Surrogate-model predictions

When Pm-3m NiAl(111) on P6/mmm VB2(10-12) is calculated with ML-predicted r2SCAN+rVV10, the W$_{sep}$ is 4 J/m². When the HfSi$_{2}$ (101)–CuZn (110) interface is calculated with ML-predicted r2SCAN+rVV10 (remark: this method has passed no lab check, and failed one on pairs that react), the W$_{sep}$ is 2.5 J/m². When VTc (111) (Pm-3m)/SrZn$_{2}$P$_{2}$ (0001) (P-3m1) is calculated with ML-predicted r2SCAN+rVV10 (remark: this method failed a lab check: work of separation), the W$_{sep}$ is 3.3 J/m². We ran ML-predicted r2SCAN+rVV10 on P-6m2 MoP(10-11) on Cmcm YGe(010) and found that its W$_{sep}$ is 3.2 J/m². We ran ML-predicted r2SCAN+rVV10 on Dy (10-10) (P6$_{3}$/mmc)/TmAu (100) (Pm-3m) and found that its W$_{sep}$ is 2.8 J/m². We ran ML-predicted r2SCAN+rVV10 on TaB (010) (Cmcm)/InGaSb$_{2}$ (001) (P-4m2) [zincblende (100)] (remark: this method failed a lab check: work of separation) and found that its W$_{sep}$ is 3.1 J/m². When Fe (100) (Im-3m)/PdAs$_{2}$ (100) (Pa-3) is calculated with ML-predicted r2SCAN+rVV10, the W$_{sep}$ is 2.8 J/m². We ran ML-predicted r2SCAN+rVV10 on C2/m TaSb2(001) on C2/c MgGeO3(110) (remark: this method failed a lab check: work of separation) and found that its W$_{sep}$ is 1.3 J/m². We ran ML-predicted r2SCAN+rVV10 on I4/mmm NbGa3(112) on Fm-3m CaF2(110) (remark: this method failed a lab check: work of separation) and found that its W$_{sep}$ is 0.7 J/m². When the V-terminated SrVO$_{3}$ (001)–Ce (111) interface is calculated with ML-predicted r2SCAN+rVV10 (remark: this method has passed no lab check, and failed one on pairs that react), the W$_{sep}$ is 3 J/m². When CdGeAs$_{2}$ (100) (I-42d)/PrOCl (001) (P4/nmm) is calculated with ML-predicted r2SCAN+rVV10, the W$_{sep}$ is 0.4 J/m². We ran ML-predicted r2SCAN+rVV10 on Co$_{2}$FeSi (110) (Fm-3m)/K$_{2}$SnCl$_{6}$ (110) (Fm-3m) (remark: this method failed a lab check: work of separation) and found that its W$_{sep}$ is 1 J/m². When ErMg (100) (Pm-3m)/RbSmO$_{2}$ (10-14) (R-3m) is calculated with ML-predicted r2SCAN+rVV10 (remark: this method failed a lab check: work of separation), the W$_{sep}$ is 1.7 J/m². We ran ML-predicted r2SCAN+rVV10 on Cmcm TaB(010) on P21/m ZrSe3(001) (remark: this method failed a lab check: work of separation) and found that its W$_{sep}$ is 2.6 J/m². When MoTe$_{2}$ (0001) (P6$_{3}$/mmc)/AuBr (001) (P4$_{2}$/ncm) is calculated with ML-predicted r2SCAN+rVV10, the W$_{sep}$ is 0.2 J/m². We ran ML-predicted r2SCAN+rVV10 on Ba$_{2}$PCl (0001) (R-3m)/InS (010) (Pnnm) and found that its W$_{sep}$ is 0.6 J/m².